ML estimates for real and hypothetical materials (not simulated directly)

- La3Mg4Ga4 (Immm): ML-r2SCAN rigidity modulus 38.5 GPa
- SrSn(PO4)2(10-10) surface (P-3), from the bulk band edges: ML-r2SCAN ionization potential 8.91 eV
- lithium aluminium sulfate (LiAl(SO4)2) (C2/m): ML-HSE06 predicted electronic band gap 7.95 eV
- Ti2P5RhPb2O20 (C2/c): ML-r2SCAN electron effective mass 8.6 m₀
- KTa0.25Sb0.75O3/CaSn0.5Ge0.5O3 heterojunction (substrate: LSAT(001)): an ML model of a dielectric-dependent hybrid with spin–orbit coupling (remark: this method failed a lab check) conduction band offset (second layer relative to the first layer) 1.25 eV
- Co(0001)/CuAlO2(01−12) (delafossite type) stack: ML-r²SCAN+rVV10 (remark: this method failed a lab check) interfacial cleavage energy 1.45 J m⁻²
- HfTaGa3O9 (P-43m), W on Ta's site: ML-r²SCAN with HSE06 band edges (remark: further charges may be stable) transition level ε(+/0) measured from the VBM 3.76 eV
- NaTi2O3 (P-3m1): ML-r2SCAN predicted electronic band gap 0.00 eV
- zinc(II) oxide (ZnO) (Fm-3m), migration of the Zn vacancy, ion charge: 2, path: the easiest: ML-r²SCAN on a learned potential's paths E_mig 0.87 eV
- InGaAs (In content 37.5%)/InP heterojunction (substrate: GaP0.3125Sb0.6875(001)): ML-HSE06 with spin–orbit coupling (remark: this method failed a lab check) valence band offset (first layer relative to the second layer) 0.48 eV
- CsAs4O6Cl (P6/mmm): ML-r²SCAN and r²SCAN+rVV10 optical dielectric constant 3.56
- amorphous Si50P22Te16Sr12 oxide: ML-r²SCAN+rVV10 (remark: a learned potential made the glass) formation energy E_f -2.56 eV per atom
- In0.3125Ga0.6875As0.5625Sb0.4375/Al0.25Ga0.75As0.625Sb0.375 on AlAs0.0625Sb0.9375(110): ML-HSE06 with spin–orbit coupling (remark: this method failed a lab check) conduction band offset (second layer relative to the first layer) 0.16 eV
- F-43m NdPdBi(110) on P63/mmc Cd(10-10): ML-r²SCAN+rVV10 (remark: this method failed a lab check) work of separation (WoS) 1.43 J m⁻²
- PtTe on GaN(0001): ML-r2SCAN interface energy E_int 1.25 J m⁻²
- Sr2Cl3F13 (P-1), (100) surface: ML-r2SCAN ionization potential 8.18 eV